formula; theory; density [g/cm³]
amorphous 76.8SiO₂-8.1Y₂O₃-15.1SrO (mol%); an ML model of a learned potential; 3.00
amorphous As28Te12Sb17S43; an ML model of a learned potential; 4.04
amorphous 67Al₂O₃-11.6Ta₂O₅-16.1SiO₂-5.4MgO (mol%); an ML model of a learned potential; 3.76
amorphous 28.2Al₂O₃-47.4SiO₂-24.4SrO (mol%); an ML model of a learned potential; 2.95
amorphous 32.5Al₂O₃-51.7SiO₂-15.9TiO₂ (mol%); an ML model of a learned potential; 2.62
amorphous Ta62Si38 oxynitride with 29% N; an ML model of a learned potential; 5.69
amorphous As11Si89; an ML model of a learned potential; 3.87
amorphous 71SiO₂-16.1Sc₂O₃-12.9Ta₂O₅ (mol%); an ML model of a learned potential; 3.63